Task: estimate the ML-DFT-r2SCAN result for Sr₅Tc₄Ti (P4/mmm, #123).
Answer: elastic constant C66 15.6 GPa

Q: What does ML-r²SCAN+rVV10 give for Ni₂Si(101) (Co2Si type) covered by Bi(0001) (remark: this method failed a lab check)?
A: The min(W_sep, 2γ_metal) is 0.62 J/m2.

Q: What does ML-DFT-r2SCAN give for Al₄IrScSn₂ (P4/mmm, #123)?
A: The reflectance at the dip is 49.6 %.

Q: What does ML-DFT-r2SCAN give for Zr3MoC4 (Pm-3m)?
A: The longitudinal wave velocity is 8.44 km s⁻¹.

Q: What does ML-r²SCAN+rVV10 give for GaRbSb₂ScZn (R3̄m, #166)?
A: The cohesion energy calculated with SO coupling is 3.06 eV/atom.

Q: What does ML-DFT-r2SCAN give for BaN₈Sn₆ (Imm2, #44)?
A: The specific heat at constant volume at 298 K is 0.301 J/g·K.

Task: estimate the ML-r²SCAN+rVV10 and r²SCAN result for CuCd2LaS4 (I-42m).
Answer: largest shear piezoelectric strain coefficient 19.2 pC/N

Q: What does ML-DFT-r2SCAN give for Ir₃La₄Si (Pmm2, #25)?
A: The longitudinal wave velocity is 3.30 km s⁻¹.

Q: What does ML-r²SCAN shifted to the HSE06 gap give for AgBi₂NbO₆ (P2₁/c, #14)?
A: The theoretical maximum power conversion efficiency of a 0.5 μm thick solar cell from direct absorption is 1.3 %.

Q: What does ML-r²SCAN+rVV10 give for CdF₃Li (Pbam, #55)?
A: The electron effective mass along c is 0.57 mₑ.

Task: estimate the ML-DFT-r2SCAN result for HfSnV (P4/nmm, #129).
Answer: CIELAB lightness L* 76.6

Task: estimate the ML-DFT-r2SCAN result for CaLa3Zn3Ni2 (P4/nmm).
Answer: log-log slope of magnetic moment versus volume 2.04

Task: estimate the ML-DFT-r2SCAN result for FeSr₄Zn₃ (P4/mmm, #123).
Answer: total magnetic moment per atom 0.020 Bohr magnetons per atom

Task: estimate the ML-DFT-r2SCAN result for InNi₃RuTc (R3̄m, #166).
Answer: modulus of elasticity 193 GPa

Q: What does ML-DFT-r2SCAN give for AgAuHg (I4mm, #107)?
A: The 650 nm reflectance is 85.7 %.

Q: What does ML-DFT-r2SCAN give for Zn8MgAl2 (Immm)?
A: The CIELAB lightness L* is 93.0.

Task: estimate the ML-DFT-r2SCAN result for PaGa2CuAs3O (Pmm2).
Answer: worst-axis resistivity scaling figure of merit ρ_0 × λ 318 ×10⁻¹⁶ Ω m²

Q: What does ML-DFT-r2SCAN give for C₄CaCo₈ (I4/mmm, #139)?
A: The elastic constant C66 is 85.3 GPa.

Q: What does ML-DFT-r2SCAN give for a neutral vacancy on the S sublattice (V_S) in SY₅Zn₃ (P6₃/mcm, #193) (S-rich regime)?
A: The total moment difference (final − initial) is 0.00 μ_B.

Q: What does ML-DFT-r2SCAN give for GaNaSb₄ (Pnma, #62)?
A: The F_vib(50 K) is 19.6 meV/atom.

Task: estimate the ML-DFT-r2SCAN result for Ca₈Pt₂Rh (Cm, #8).
Answer: ρλ product along the best axis 29.3 ×10⁻¹⁶ Ω m²

Task: estimate the ML-r²SCAN+rVV10 result for Ag₂In₂S₃Se (C2, #5) (temperature: 300 K).
Answer: lattice contribution to the thermal conductivity with 100 nm grains 0.51 W/m-K

Task: estimate the ML-r²SCAN+rVV10 result for As₂LiRh₃Te₆ (P1, #1).
Answer: density 7.72 g cm⁻³

Task: estimate the ML-DFT-r2SCAN result for BaIr₂₁Rh₃Sc₁₄Sn₇Y₂ (R3̄m, #166).
Answer: cohesion energy calculated with SO coupling 5.81 eV/atom